Task: estimate the ML model of the study of adsorption in HSE06+D4 (starting from r2SCAN's structures) result for the monoclinic Cu1 Ga1 Mo2 O8 (100) surface (P2/c, No. 13).
Answer: HSE06-D4 adsorption energy of OH 1.22 eV